Machine-learning estimates, not calculations

{"formula": "HfO2", "sg": "Pca21", "case": "Co at an interstitial site paired with Ti substituting for Hf at nearest-neighbour distance", "xc": "ML-predicted HSE06", "binding energy (positive if they attract) (Fermi level at the conduction band's bottom) [eV]": -0.06}
{"formula": "monoclinic ZrO2", "case": "1NN complex of the Sr-on-Zr substitution with Sn substituting for Zr", "xc": "estimated HSE06", "remark": "shallow levels aren't counted", "transition level above valence band (+1/0) [eV]": 0.41}
{"formula": "α-Al2O3", "sg": "R-3c", "case": "As on Al's site next to interstitial Fe", "xc": "ML-predicted HSE06", "complex binding energy, As_Al(0) + Fe_i(0) → As_Al–Fe_i(0) [eV]": 1.04}
{"formula": "4H-SiC", "case": "beryllium atom occupying a silicon site paired with a lithium atom at an interstitial site", "xc": "ML-predicted HSE06", "binding energy, neutral complex from neutral partners [eV]": 4.25}